Estimates, from a fitted model

ML-estimated volume per atom [Å³/atom]:
Ba5Ni2Sb5Br: 33.2
RbTaLu2O6: 14.05
LiZr2H7Ni: 8.25
Sn2CuAs2H7NO6: 11.92
Mg3CoW3: 17.12
Er3Pt2: 22.7
GaGe4PH20: 11.98
Br10Na3Nb2O: 28.7
ScH8C10Br2N2: 13.20
Ba3Ni6Ge4: 20.3
HoH6S2CsO9: 12.61
BaPt4Au2: 19.01
LaMn3Rh2 (P6/mmm, no. 191): 17.45
PbSe0.9965I0.0035: 28.8
P3PtC5Br9Cl2 (Pca21, no. 29): 27.3
Mg3Ga4P6H12O30: 9.49
Mn2RuGe: 13.31
Ca3Si2Pt7: 17.62
MgRh2Pb (Fm-3m, no. 225): 16.18
Sr4Tb6Se13: 27.8
Se6P4HgBr2: 27.3
LiLa7H2O12: 13.94
Cl8H6BrN0.9P0.1 (P-1): 19.04
Rb2.7Li0.3AgO2: 23.9
Hf5P6PdO27: 14.08
Na4W2Br10O: 28.1
La2Ir2O7: 12.71
CdHoPb (F-43m, no. 216): 26.0
Ba2MoO10Sb2: 15.27
Sb2Te3MoO12: 14.45
Y2SiTe5: 30.3
Na3WO3F3: 13.30